Approximate values from a learned model for real and hypothetical materials

calcium hafnate (CaHfO₃) (space group No. 221), Nb_Hf, in the growth that favours it most; ML-r2SCAN with HSE06 band edges (remark: further charges may be stable); defect formation energy at mid-gap -0.07 eV